Learned estimates of DFT results for real and hypothetical materials (not simulated directly):

[ML-DFT (r2SCAN)] Ca3PbSe4 (P2/c): effective mass of electrons = 0.41 m0
[ML-r2SCAN+U] Cs3MoF8 (I-42m): effective mass of electrons = 6.6 m0
[ML-r2SCAN+rVV10] CaPbF4 (P4/nmm): effective mass of electrons = 0.68 m0
[ML-DFT (r2SCAN)] CrYSr2O5 (P4/nmm): effective mass of electrons = 0.97 m0